# ML estimates for possibly hypothetical materials (not simulated directly)

With ML-r²SCAN, we obtain for the (110) surface of Ca3PdAg2In3 (Cmmm) a vacuum work function of 3.10 eV.
Calculations on a (1 1 0)-oriented tetragonal NbTa surface (P4/nmm, tetragonal) with ML-r²SCAN yield a vacuum work function of 4.68 eV.